formula, theory, interface energy [J/m²]
InGaP2(001)–Pd5B2 interface, ML-r2SCAN, 0.42
Zr3Ir on Ga2AsSb(001), ML-r2SCAN, -0.41
In2AsP(001)–NiGa interface, ML-r2SCAN, 0.86
4H-SiC(000-1)–cobalt monosilicide interface, ML-r2SCAN, 2.13
gallium arsenide (110)–PdPb2 interface, ML-r2SCAN, 0.69
gallium nitride (10-10)–HfGe interface, ML-r2SCAN, 0.59
germanium(111)–Ta2Se interface, ML-r2SCAN, 0.27
cadmium sulfide (000-1)–tungsten interface, ML-r2SCAN, 1.38
zinc oxide (000-1)–MgAu interface, ML-r2SCAN, -1.80
silicon(110)–AuCu3 interface, ML-r2SCAN, 0.75
ZrNi on Ge(110), ML-r2SCAN, -0.13
F-terminated diamond(100)–gadolinium hexaboride interface, ML-r2SCAN, -2.64
InGaP2(001)–tungsten diphosphide interface, ML-r2SCAN, 1.38
gallium nitride (10-10)–Nb3Au interface, ML-r2SCAN, 1.13
c-BN(001)–scandium arsenide interface, ML-r2SCAN, 3.51
gallium nitride (0001)–trinickel silicide interface, ML-r2SCAN, 1.85
H-terminated diamond(111)–titanium carbide interface, ML-r2SCAN, 0.79
diamond(110)–La3Sn7 interface, ML-r2SCAN, 4.04
gallium antimonide (100)–CoZn13 interface, ML-r2SCAN, 0.71
TaN on AlSb(001), ML-r2SCAN, -0.82
AlGaN2(0001)–ErAu2 interface, ML-r2SCAN, 1.10
AuGa2 on α-Ga2O3(0001), ML-r2SCAN, 1.01
Ti2Ga3 on 4H-SiC(0001), ML-r2SCAN, 1.63
"silicon(111)–Hf5Si3 interface, with segregated H", ML-r2SCAN, 0.88
aluminum nitride (0001)–ScNiGa2 interface, ML-r2SCAN, 1.64
zinc selenide (110)–thallium interface, ML-r2SCAN, 0.22
Cd2SeTe(001)–chromium monogermanide interface, ML-r2SCAN, 1.28
AlGaAs2(110)–YGa interface, ML-r2SCAN, -0.49
gallium antimonide (100)–IrSn interface, ML-r2SCAN, 0.57
cadmium selenide (0001)–ZrRh3 interface, ML-r2SCAN, 0.37
gallium phosphide (100)–trichromium silicide interface, ML-r2SCAN, 1.76
"ZrNi on Si(001), with segregated Ir", ML-r2SCAN, -0.48